Calculated results with some random noise added

Ge-I, B–vacancy pair by approximate HSE06 => binding energy (positive if they attract) (B_Ge(-1) + v_Ge(-1) → B_Ge–v_Ge(-2)) -0.31 eV
monoclinic HfO2 (P21/c), F on O's site next to Sr on Hf's site by approximate HSE06 => binding energy (positive if they attract) (F_O(+1) + Sr_Hf(-2) → F_O–Sr_Hf(-1)) 0.94 eV
α-Al2O3, N incorporated on the O sublattice adjacent to interstitial Cu by approximate HSE06 (remark: the host may rearrange around N_O–Cu_i(-2); the host may rearrange around Cu_i(-1)) => binding energy (positive if they attract) (Fermi level at the conduction band's bottom) 0.32 eV
h-BN (P6_3/mmc, hexagonal), B antisite on the N site adjacent to a B antisite on the N site by approximate HSE06 => binding energy (positive if they attract) (B_N(0) + B_N(0) → B_N–B_N(0)) 3.11 eV
wurtzite GaN (P6_3mc, hexagonal), Cd incorporated on the Ga sublattice adjacent to Li incorporated on the Ga sublattice by approximate HSE06 => binding energy (positive if they attract) (Cd_Ga(-1) + Li_Ga(-1) → Cd_Ga–Li_Ga(-2)) 0.16 eV
monoclinic ZrO2, C incorporated on the O sublattice adjacent to La incorporated on the Zr sublattice by approximate HSE06 => binding energy (positive if they attract) (between neutral defects) 3.28 eV
bixbyite In2O3, Hf incorporated on the In sublattice adjacent to Zn incorporated on the In sublattice by approximate HSE06 => binding energy (positive if they attract) (between neutral defects) 1.94 eV
diamond cubic Si (Fd-3m, cubic), substitutional In adjacent to interstitial O by approximate HSE06 => binding energy (positive if they attract) (Fermi level at the conduction band's bottom) -0.46 eV
cubic Y2O3 (Ia-3, cubic), F incorporated on the O sublattice adjacent to F incorporated on the O sublattice by approximate HSE06 => binding energy (positive if they attract) (between neutral defects) 0.78 eV
4H-SiC (P63mc), interstitial F next to interstitial O by approximate HSE06 => binding energy (positive if they attract) (F_i(+1) + O_i(0) → F_i–O_i(+1)) 1.8 eV
HfSiO4 (I4_1/amd, tetragonal), F incorporated on the O sublattice adjacent to Ti incorporated on the Hf sublattice by approximate HSE06 => binding energy (positive if they attract) (between neutral defects) 2.95 eV
zinc-blende GaP (F-43m, cubic), Te incorporated on the P sublattice adjacent to a Ga monovacancy by approximate HSE06 (remark: v_Ga can rearrange into a lower defect) => binding energy (positive if they attract) (between neutral defects) 2.72 eV
beta-Ga2O3 (C2/m), Al on Ga's site next to C on O's site by approximate HSE06 (remark: Al_Ga–C_O(+4) has rearranged away from the named sites; C_O(+5) may not be converged) => binding energy (positive if they attract) (Fermi level at the host's own trapped hole's level) -0.34 eV
rutile GeO2 (P4_2/mnm, tetragonal), N incorporated on the O sublattice adjacent to interstitial H by approximate HSE06 => binding energy (positive if they attract) (between neutral defects) 3.37 eV
bixbyite Sc2O3, Al incorporated on the Sc sublattice adjacent to Al incorporated on the Sc sublattice by approximate HSE06 => binding energy (positive if they attract) (Fermi level at the host's own trapped hole's level) -0.15 eV
hafnium zirconium oxide HfZrO4 (Pc, monoclinic), F incorporated on the O sublattice adjacent to Ta incorporated on the Hf sublattice, ordered alloy phase by approximate HSE06 => binding energy (positive if they attract) (between neutral defects) 0.47 eV
InGaZnO4 (P2/m), vacancy of Ga next to a vacancy of O, an ordered alloy by approximate HSE06 (remark: the host may rearrange around v_Ga(0); v_Ga can rearrange into a lower defect) => binding energy (positive if they attract) (between neutral defects) 4.29 eV
cubic InP (F-43m, cubic), Se incorporated on the P sublattice adjacent to Sn incorporated on the In sublattice by approximate HSE06 => binding energy (positive if they attract) (between neutral defects) -0.19 eV
β-Si3N4 (P63/m), Hf on Si's site next to Si on N's site by approximate HSE06 (remark: Hf_Si–Si_N(+4) may not be converged) => binding energy (positive if they attract) (Fermi level at the valence band's top) 3.09 eV
α-quartz SiO2, Ge incorporated on the Si sublattice adjacent to interstitial Na by approximate HSE06 => binding energy (positive if they attract) (Ge_Si(0) + Na_i(+1) → Ge_Si–Na_i(+1)) 0.34 eV
hexagonal La2O3 (P-3m1, trigonal), F incorporated on the O sublattice adjacent to a La monovacancy by approximate HSE06 (remark: the host may rearrange around F_O–v_La(+1); F_O–v_La can rearrange into a lower defect; the host may rearrange around v_La(0)) => binding energy (positive if they attract) (F_O(+1) + v_La(0) → F_O–v_La(+1)) 0.47 eV
anatase (TiO2), F incorporated on the O sublattice adjacent to an O monovacancy by approximate HSE06 => binding energy (positive if they attract) (between neutral defects) 0.19 eV
wurtzite ZnO (P6_3mc, hexagonal), Mg incorporated on the Zn sublattice adjacent to N incorporated on the O sublattice by approximate HSE06 (remark: the host may rearrange around Mg_Zn–N_O(+3); the host may rearrange around N_O(+3)) => binding energy (positive if they attract) (Mg_Zn(0) + N_O(+3) → Mg_Zn–N_O(+3)) -0.19 eV
copper oxide Cu2O (Pn-3m, cubic), N incorporated on the O sublattice adjacent to Na incorporated on the Cu sublattice by approximate HSE06 => binding energy (positive if they attract) (Fermi level at mid-gap) -0.61 eV